{"compound": "AgNaO", "space_group": "#129", "method": "ML-HSE06", "predicted band gap Eg [eV]": 1.90}
{"compound": "Cs2CaH2F2", "space_group": "Pnma", "method": "ML-HSE06", "predicted band gap Eg [eV]": 4.85}
{"compound": "CaAuRh2F8", "space_group": "I-4m2", "method": "ML-HSE06", "predicted band gap Eg [eV]": 0.03}
{"compound": "Ca5Al4Ga6Si10", "space_group": "Ima2", "method": "ML-HSE06", "predicted band gap Eg [eV]": 0.00}
{"compound": "AlTa3O9", "space_group": "C2/c", "method": "ML-HSE06", "predicted band gap Eg [eV]": 5.77}
{"compound": "Fe2SBr2", "space_group": "#5", "method": "ML-HSE06", "predicted band gap Eg [eV]": 2.63}
{"compound": "NaInP2O7", "space_group": "#14", "method": "ML-G0W0 with spin-orbit coupling", "predicted band gap Eg [eV]": 7.60}
{"compound": "PtCdSi", "space_group": "Pnma", "method": "ML-HSE06", "predicted band gap Eg [eV]": 0.00}